Estimates, from a fitted model

For each compound: ML-estimated band gap [eV]; ML-estimated thermal conductivity [W/(m K)]; ML-estimated bulk modulus [GPa]
LiCu3SnTe4: 0.76 2.0 40
Ni(SiP)3: 1.14 7.8 100
GaH6N2.9Br0.1O9: 4.04 1.3 18
rhombohedral BaFe2B2O7 [R32]: 2.29 4.5 90
N3AuC4: 3.91 3.1 15
GeIr2S5: 1.61 9 110
Tl5Co2I4Cl5: 2.58 0.45 17
Ba1.26CuS4Ti0.74: 0.91 0.69 56
Cs2NiSi3Te8: 0.80 0.56 16
SrSn0.92Hf0.08P2O8: 5.07 3.0 65
ScCuTe2: 0.54 2.0 47
Ba3O4: 3.10 1.3 69
NaNd6FeTc6O23: 1.15 2.4 150
As0.43P0.57: 0.23 11 28
La2InSb2S4Br7: 2.36 0.47 24
BaPrAgSe3: 2.08 0.9 46